Predictions of a model fitted to DFT for real and hypothetical materials (not simulated directly)

trigonal Ca5Si13As10 (P-3), Si_i defect by ML-HSE (remark: further charges may be stable) → transition level above valence band (0/-1) 0.79 eV